# Surrogate-model predictions for possibly hypothetical materials

Tb2BaS4 [#62], temperature: 300 by ML-r²SCAN+rVV10 → r2SCAN-BTE orientationally averaged lattice thermal conductivity at 300 K in the isotopically pure limit 3.3 W m⁻¹ K⁻¹
GaAl2As3 [Cc] by ML-r²SCAN+rVV10 → r2SCAN-BTE orientationally averaged lattice thermal conductivity at 300 K in the isotopically pure limit 40 W m⁻¹ K⁻¹
CuK2Cl5 [#161], at 300 K by ML-r2SCAN → κ_lat without phonon-isotope scattering 0.52 W m⁻¹ K⁻¹
CdAg2SiSeS3 [#8], at 300 K by ML-r2SCAN → κ_lat without phonon-isotope scattering 0.61 W m⁻¹ K⁻¹
Na3Zn2F7 [I4/mmm], at 300 K by ML-r2SCAN → κ_lat without phonon-isotope scattering 1.87 W m⁻¹ K⁻¹
Hf2Y4CaSrTe12 [#12] by ML-r2SCAN → r2SCAN-BTE orientationally averaged lattice thermal conductivity at 300 K in the isotopically pure limit 1.82 W m⁻¹ K⁻¹
SnAlInZnN4 [#7], temperature: 300 by ML-r2SCAN → r2SCAN-BTE orientationally averaged lattice thermal conductivity at 300 K in the isotopically pure limit 45 W m⁻¹ K⁻¹
BeMgGe2As4 [#82] by ML-r²SCAN+rVV10 → r2SCAN-BTE orientationally averaged lattice thermal conductivity at 300 K in the isotopically pure limit 23.0 W m⁻¹ K⁻¹
Ag2KRb3Sb2 [#6], at 300 K by ML-r²SCAN+rVV10 → κ_lat without phonon-isotope scattering 0.69 W m⁻¹ K⁻¹
Ra6LaAcB6O18 [#148], temperature: 300 by ML-r2SCAN → r2SCAN-BTE orientationally averaged lattice thermal conductivity at 300 K in the isotopically pure limit 0.76 W m⁻¹ K⁻¹
Pb4MoCr3O16 [#141] by ML-r2SCAN → r2SCAN-BTE orientationally averaged lattice thermal conductivity at 300 K in the isotopically pure limit 0.90 W m⁻¹ K⁻¹
Al4CdSb4S [#8], temperature: 300 by ML-r2SCAN → r2SCAN-BTE orientationally averaged lattice thermal conductivity at 300 K in the isotopically pure limit 8.9 W m⁻¹ K⁻¹
Ba5Mo2N7 [P-1], at 300 K by ML-r2SCAN → κ_lat without phonon-isotope scattering 1.50 W m⁻¹ K⁻¹
TiPbO4 [#2], at 300 K by ML-r2SCAN → κ_lat without phonon-isotope scattering 3.9 W m⁻¹ K⁻¹
In7Mg3Sr11P21 [#11], temperature: 300 by ML-r²SCAN+rVV10 → r2SCAN-BTE orientationally averaged lattice thermal conductivity at 300 K in the isotopically pure limit 1.92 W m⁻¹ K⁻¹
Mg4LuNaS6 [#166], temperature: 300 by ML-r2SCAN → r2SCAN-BTE orientationally averaged lattice thermal conductivity at 300 K in the isotopically pure limit 8.6 W m⁻¹ K⁻¹
WAc6O12 [#148], at 300 K by ML-r2SCAN → κ_lat without phonon-isotope scattering 3.16 W m⁻¹ K⁻¹
In3FeSiAuSe8 [#4], temperature: 300 by ML-r²SCAN+rVV10 → r2SCAN-BTE orientationally averaged lattice thermal conductivity at 300 K in the isotopically pure limit 0.48 W m⁻¹ K⁻¹
MoGaO4 [#65], at 300 K by ML-r²SCAN+U → κ_lat without phonon-isotope scattering 15.4 W m⁻¹ K⁻¹
NdAsO4 [#88], at 300 K by ML-r2SCAN → κ_lat without phonon-isotope scattering 8.7 W m⁻¹ K⁻¹
HfLu2O5 [#62], at 300 K by ML-r2SCAN → κ_lat without phonon-isotope scattering 5.2 W m⁻¹ K⁻¹
Ti2SrO5 [#15], at 300 K by ML-r2SCAN → κ_lat without phonon-isotope scattering 3.3 W m⁻¹ K⁻¹
CH3N5OZn [#57] by ML-r²SCAN+rVV10 → r2SCAN-BTE orientationally averaged lattice thermal conductivity at 300 K in the isotopically pure limit 2.56 W m⁻¹ K⁻¹
Ag2GaInV3O11 [#160] by ML-r2SCAN → r2SCAN-BTE orientationally averaged lattice thermal conductivity at 300 K in the isotopically pure limit 1.42 W m⁻¹ K⁻¹
UBiSe4 [#12], at 300 K by ML-r²SCAN+rVV10 → κ_lat without phonon-isotope scattering 3.4 W m⁻¹ K⁻¹
CuF3As2S2 [#115], at 300 K by ML-r2SCAN → κ_lat without phonon-isotope scattering 1.07 W m⁻¹ K⁻¹
PuInCuS4 [#74], at 300 K by ML-r2SCAN → κ_lat without phonon-isotope scattering 3.6 W m⁻¹ K⁻¹
Ga7ScP8 [#216], at 300 K by ML-r2SCAN → κ_lat without phonon-isotope scattering 35 W m⁻¹ K⁻¹
NaBiO2 [P63/mmc] by ML-r2SCAN → r2SCAN-BTE orientationally averaged lattice thermal conductivity at 300 K in the isotopically pure limit 3.7 W m⁻¹ K⁻¹
Cd2MgAs2 [#164], at 300 K by ML-r2SCAN → κ_lat without phonon-isotope scattering 1.10 W m⁻¹ K⁻¹
V3Cu7Ag2Te12 [#35], temperature: 300 by ML-r²SCAN+rVV10 → r2SCAN-BTE orientationally averaged lattice thermal conductivity at 300 K in the isotopically pure limit 2.22 W m⁻¹ K⁻¹
CoBi4O7 [Cmcm], at 300 K by ML-r²SCAN+U → κ_lat without phonon-isotope scattering 1.72 W m⁻¹ K⁻¹